Machine-learning estimates, not calculations

Within ML-HSE06, Br on O's site next to interstitial O in α-quartz SiO2 (remark: shallow levels aren't counted) is found to have a transition level below conduction band (0/-1) of 4.61 eV.
Cl at an interstitial site and a vacancy left by a missing O atom on neighbouring sites in wurtzite BeO was studied in ML-estimated HSE06, where its binding energy (positive if they attract) (v_O(+2) + Cl_i(+1) → v_O–Cl_i(+3)) equals -0.25 eV.
Within ML-HSE06, the Ge_La-Y_Al pair in rhombohedral LaAlO3 (space group R-3c) (remark: shallow levels aren't counted) is found to have a ε(-1/-3) above the valence band maximum of 4.9 eV.
A complex of a vacant O site and the Mn_i defect at nearest-neighbour separation in hexagonal La2O3 was studied in ML-estimated HSE06, where its binding energy (positive if they attract) (v_O(-2) + Mn_i(-1) → v_O–Mn_i(-3)) equals 0.75 eV.